Task: estimate the ML-r2SCAN result for Mg3Ir on amorphous ZrO2 with 4.5 O/nm² between them (remark: a learned potential made the glass).
Answer: unrelaxed W$_{sep}$ 3.49 J m⁻²

Q: What does ML-r2SCAN give for the SnRu/a-Al$_{2}$O$_{3}$ interface (remark: a learned potential made the glass)?
A: The unrelaxed W$_{sep}$ is 0.30 J m⁻².

Task: estimate the ML-r2SCAN result for crystalline Ti3MoN4 on amorphous HfO2 with 4.5 O/nm² between them (remark: a learned potential made the glass).
Answer: unrelaxed W$_{sep}$ 4.44 J m⁻²

Q: What does ML-r2SCAN give for IrW on amorphous ZrO2 with 2 O/nm² between them (remark: a learned potential made the glass)?
A: The unrelaxed W$_{sep}$ is 3.25 J m⁻².

Q: What does ML-r2SCAN give for the PtRu/a-ZrO$_{2}$ interface (remark: a learned potential made the glass)?
A: The unrelaxed W$_{sep}$ is 1.81 J m⁻².

Q: What does ML-r2SCAN give for the crystalline Rh$_{3}$Pt/a-HfSiO$_{4}$ interface (remark: a learned potential made the glass)?
A: The unrelaxed W$_{sep}$ is 0.76 J m⁻².

Q: What does ML-r2SCAN give for Ba3Sr on amorphous HfO2 (remark: a learned potential made the glass)?
A: The unrelaxed W$_{sep}$ is 2.44 J m⁻².

Q: What does ML-r2SCAN give for crystalline Nb3MoC4 on amorphous Al2O3 (remark: a learned potential made the glass)?
A: The unrelaxed W$_{sep}$ is 1.07 J m⁻².

Task: estimate the ML-r2SCAN result for the HfSr/a-Al$_{2}$O$_{3}$ interface (remark: a learned potential made the glass).
Answer: unrelaxed W$_{sep}$ 2.47 J m⁻²

Task: estimate the ML-r2SCAN result for the crystalline Ru$_{3}$Ir/a-HfO$_{2}$ interface, interfacial oxygen 7 nm⁻² (remark: a learned potential made the glass).
Answer: unrelaxed W$_{sep}$ 1.58 J m⁻²

Q: What does ML-r2SCAN give for the Cd$_{3}$Ti/a-SiO$_{2}$ interface (remark: a learned potential made the glass)?
A: The unrelaxed W$_{sep}$ is 0.29 J m⁻².

Q: What does ML-r2SCAN give for the largely disordered PbZn/a-HfO$_{2}$ interface, interfacial oxygen 7 nm⁻² (remark: a learned potential made the glass)?
A: The unrelaxed W$_{sep}$ is 3.08 J m⁻².

Task: estimate the ML-r2SCAN result for the Al/a-SiO$_{2}$ interface (remark: a learned potential made the glass).
Answer: unrelaxed W$_{sep}$ 0.86 J m⁻²

Task: estimate the ML-r2SCAN result for the TaNb/a-Al$_{2}$O$_{3}$ interface (remark: a learned potential made the glass).
Answer: unrelaxed W$_{sep}$ 2.99 J m⁻²

Q: What does ML-r2SCAN give for the crystalline MoWN$_{2}$/a-Al$_{2}$O$_{3}$ interface, interfacial oxygen 2 nm⁻² (remark: a learned potential made the glass)?
A: The unrelaxed W$_{sep}$ is 2.60 J m⁻².

Task: estimate the ML-r2SCAN result for the Pt$_{3}$Hf/a-Al$_{2}$O$_{3}$ interface (remark: a learned potential made the glass).
Answer: unrelaxed W$_{sep}$ 1.68 J m⁻²

Q: What does ML-r2SCAN give for the crystalline Be/a-HfSiO$_{4}$ interface, interfacial oxygen 7 nm⁻² (remark: a learned potential made the glass)?
A: The unrelaxed W$_{sep}$ is 2.06 J m⁻².

Q: What does ML-r2SCAN give for the ReTc/a-Al$_{2}$O$_{3}$ interface, interfacial oxygen 4.5 nm⁻² (remark: a learned potential made the glass)?
A: The unrelaxed W$_{sep}$ is 2.00 J m⁻².

Task: estimate the ML-r2SCAN result for LuGa on amorphous Al2O3 (remark: a learned potential made the glass).
Answer: unrelaxed W$_{sep}$ 2.89 J m⁻²

Task: estimate the ML-r2SCAN result for the crystalline Ti$_{3}$Pd/a-HfO$_{2}$ interface, interfacial oxygen 4.5 nm⁻² (remark: a learned potential made the glass).
Answer: unrelaxed W$_{sep}$ 4.00 J m⁻²

Q: What does ML-r2SCAN give for crystalline Hf3MoN4 on amorphous ZrO2 with 2 O/nm² between them (remark: a learned potential made the glass)?
A: The unrelaxed W$_{sep}$ is 4.79 J m⁻².

Task: estimate the ML-r2SCAN result for the Pt$_{3}$Tc/a-HfO$_{2}$ interface, interfacial oxygen 7 nm⁻² (remark: a learned potential made the glass).
Answer: unrelaxed W$_{sep}$ 2.47 J m⁻²

Q: What does ML-r2SCAN give for the crystalline Mo$_{3}$Mg/a-SiO$_{2}$ interface (remark: a learned potential made the glass)?
A: The unrelaxed W$_{sep}$ is 1.84 J m⁻².

Q: What does ML-r2SCAN give for largely disordered IrLu on amorphous Al2O3 (remark: a learned potential made the glass)?
A: The unrelaxed W$_{sep}$ is 4.15 J m⁻².

Task: estimate the ML-r2SCAN result for crystalline Hf3WC4 on amorphous HfO2 with 7 O/nm² between them (remark: a learned potential made the glass).
Answer: unrelaxed W$_{sep}$ 2.87 J m⁻²

Q: What does ML-r2SCAN give for the OsIr/a-ZrO$_{2}$ interface (remark: a learned potential made the glass)?
A: The unrelaxed W$_{sep}$ is 2.24 J m⁻².

Task: estimate the ML-r2SCAN result for the crystalline Zr$_{3}$Nb/a-HfO$_{2}$ interface (remark: a learned potential made the glass).
Answer: unrelaxed W$_{sep}$ 3.83 J m⁻²

Task: estimate the ML-r2SCAN result for the AgCa/a-Al$_{2}$O$_{3}$ interface (remark: a learned potential made the glass).
Answer: unrelaxed W$_{sep}$ 2.21 J m⁻²

Q: What does ML-r2SCAN give for Cd3Fe on amorphous Al2O3 (remark: a learned potential made the glass)?
A: The unrelaxed W$_{sep}$ is 0.52 J m⁻².

Q: What does ML-r2SCAN give for crystalline AgIr on amorphous Al2O3 with 4.5 O/nm² between them (remark: a learned potential made the glass)?
A: The unrelaxed W$_{sep}$ is 1.96 J m⁻².

Task: estimate the ML-r2SCAN result for the BiNb/a-HfO$_{2}$ interface (remark: a learned potential made the glass).
Answer: unrelaxed W$_{sep}$ 0.23 J m⁻²

Task: estimate the ML-r2SCAN result for AlTi on amorphous HfO2 with 2 O/nm² between them (remark: a learned potential made the glass).
Answer: unrelaxed W$_{sep}$ 3.04 J m⁻²